Every entry in this file is a machine-learned estimate of what the listed functional would return, not a calculated or measured result. Some random noise has been added.

The film-substrate work of separation (including relaxation, with the impurity remaining on the surface where it is more stable) obtained with estimated r2SCAN for the interface between Pt(111) and ZrO2(001) (tetragonal zirconia structure) containing S at a dose of 1.0e15 cm^-2 (remark: not checked against measurements) is 0.1 J/m².
Here the pairwise binding energy for a single Cu interstitial adjacent to Al substituting for Ga in InGaAs2 (remark: all defects neutral) is given by estimated HSE06 as about 0.4 eV.
With estimated r2SCAN+rVV10, the relaxed adhesion energy (work per area to split the interface, minimized over which surface keeps the impurity) for the Cu(111)/HfN(001) (rock salt structure) interface after the addition of S impurities at 2.9e14 cm⁻² (remark: this method has passed no lab check, and failed one on pairs that react) is about 1.84 J/m2.
The value we adopt for the estimated r2SCAN energy of segregation (dopant at the optimal interface site minus dopant in the semiconductor) of an interstitial vanadium atom at the interface of Lu (hcp) on Si(111) (remark: an idealized interface) is -2.87 eV.
For a system consisting of an extra Au atom between lattice sites at the interface between TiCr2 (relaxed from COD 1525361) and Si(111) (remark: an idealized interface), the estimated r2SCAN interfacial dopant segregation energy is -1.8 eV.
If estimated HSE06 is used for an interstitial Au atom paired with H substituting for C at nearest-neighbour distance in SiC (P63mc), the resulting defect binding energy (pair and separate parts all uncharged, positive means bound) is about 4.5 eV.
For a single Sr atom replacing C immediately neighbouring one Pd atom in an interstitial position in C, the binding energy (neutral pair relative to its separate neutral parts, positive if bound) at the estimated HSE06 level of theory is 6.4 eV.
If estimated r2SCAN+rVV10 is used for rock salt-type ZrN(001) coated with Ag(001), with Zr at a coverage of 0.92 ML at the boundary (remark: this method has passed no lab check, and failed one on pairs that react), the resulting work of separation after relaxation is 2.8 J/m².
The predicted pair binding energy (neutral charge states, negative if unbound) for Sr occupying one Mo site and one B atom in place of a host Mo atom side by side in bulk 2H-MoS2, using estimated HSE06, is 1.3 eV.
The table lists the estimated HSE06 interstitial trapping energy for the complex formed when an extra H atom between lattice sites joins a vacancy decorated with three Be on adjacent substitutional sites in Si (Fd-3m) (remark: all defects neutral) as about 2.9 eV.
Property: defect-pair binding energy (all species neutral, positive for attraction); system: Co occupying one Y site in the first coordination shell of one vanadium atom in an interstitial position in Y2O3 (Ia-3); estimated HSE06 value: about 4.4 eV.
